Machine-learning estimates for known or invented materials (not first-principles results)

ML-r2SCAN meta-GGA run on NbPuSr2O6 (#12) finished: m_h* = 11.8 m_0
ML-r2SCAN+rVV10 with HSE06 band edges run on Li2CO3(001)/Al(111) interface finished: electron barrier height = 2.95 eV
ML-r2SCAN meta-GGA run on AlLi9TeO5 (#62) finished: conduction-band effective mass = 0.53 m_0
ML-r2SCAN+rVV10 run on Sr2BaAs (#166) finished: bulk modulus B = 14.2 GPa
ML-r2SCAN+rVV10 with HSE06 band edges run on P21/m TiS3(001) on I-42d CuInSe2(110) finished: VBO (TiS3 − CuInSe2) = -0.35 eV
ML-r2SCAN meta-GGA run on V13O14 (#2) finished: predicted band gap = 0.12 eV
ML-r2SCAN+rVV10 run on Nb2O5(110)/RuAl(110) interface (remark: this method failed a lab check) finished: work of separation = 1.33 J/m2
ML-r2SCAN+rVV10 with HSE06 band edges run on WO3(010)/Re(0001) interface finished: electron barrier height = -0.02 eV
ML-DD-RSH-CAM run on K2Ca6Si4O15 (P2/c), N on O's site (remark: further charges may be stable) finished: E(-1/0) - E_VBM = 3.63 eV
ML-r2SCAN meta-GGA run on CoGe4Fe (#12) finished: ħω_p = 2.82 eV
ML-r2SCAN+rVV10 run on a-Mg0.69Zr0.31O1.31 (remark: a learned potential made the glass) finished: Young's modulus of elasticity = 131 GPa
ML-r2SCAN meta-GGA run on Al4Sc2Sr6O15 (#5) (remark: without LO-TO splitting) finished: maximum zone-center phonon frequency (no LO-TO splitting) = 895 cm⁻¹
ML-HSE06 + spin-orbit coupling run on In0.1875Ga0.8125P/Si0.9375Ge0.0625 on AlAs0.125P0.875(110) (remark: this method failed a lab check) finished: CBO (Si0.9375Ge0.0625 − In0.1875Ga0.8125P) = -0.51 eV
ML-r2SCAN+rVV10 run on Ga2Se2O (#12) finished: conduction-band effective mass = 0.28 m_0
ML-r2SCAN meta-GGA run on Pb5Hg7Ag2Nb2Se4(10-1) surface (#6) finished: surface energy σ = 0.24 J/m2
ML-r2SCAN with HSE06's shift run on a-P0.86Pb0.08Si0.06O2.35 (remark: a learned potential made the glass; this method failed a lab check) finished: predicted E_g (Tauc) = 6.41 eV
ML-r2SCAN meta-GGA run on Nd2OSeF2 (#176), calculated at 300 K finished: lattice thermal conductivity without isotope scattering = 3.4 W/(m K)
ML-r2SCAN meta-GGA run on CrMo4Cu5 (#123) finished: ħω_p = 4.58 eV
ML-r2SCAN meta-GGA run on a-Co0.58Zr0.08B0.34 (remark: a learned potential made the glass) finished: dens. = 7.72 g/cm^3
ML-HSE06 + spin-orbit coupling run on junction between In0.9375Ga0.0625As0.6875P0.3125 and GaAs, strained to Al0.625Ga0.375As (001) (remark: this method failed a lab check) finished: CBO (GaAs − In0.9375Ga0.0625As0.6875P0.3125) = 0.45 eV
ML-r2SCAN meta-GGA run on La7O6N3 (R3), neutral N vacancy, N-rich finished: defect formation enthalpy ΔH_f = 3.13 eV
ML-r2SCAN meta-GGA run on LaCu6Al6 (Immm) finished: formation enthalpy = -0.33 eV/atom
an ML model of a dielectric-dependent hybrid + spin-orbit coupling run on junction between BaTiO3 and LaScO3, strained to NdScO3 (001) (remark: this method failed a lab check) finished: VBO (BaTiO3 − LaScO3) = 0.33 eV
ML-r2SCAN with HSE06 band edges run on Zn8Se7S (#216), Li_Zn defect (remark: further charges may be stable) finished: E(-1/0) - E_VBM = 0.12 eV